Calculated results with some random noise added

Formula, Space group, Case, Theory, Result
α-Al2O3, R-3c, Mg substituting for Al as a nearest neighbour of Hf occupying one Al site, approximate HSE06, binding energy in the neutral charge state 6.71 eV
monoclinic HfO2, P21/c, Si at a site normally held by Hf paired with one Ta atom in place of a host Hf atom at nearest-neighbour distance, approximate HSE06, fixed-charge binding energy for Si_Hf(0) + Ta_Hf(0) → Si_Hf–Ta_Hf(0) 0.21 eV
InGaZnO4, P2/m, "Al on the Ga site paired with the O vacancy, an ordered alloy", approximate HSE06, binding energy when E_F lies at the valence band's top 0.26 eV
HfZrO4, Pc, "1NN complex of Mg at a site normally held by Hf with N at a site normally held by O, an ordered alloy", approximate HSE06, binding energy (positive if they attract) (Fermi level at mid-gap) -0.79 eV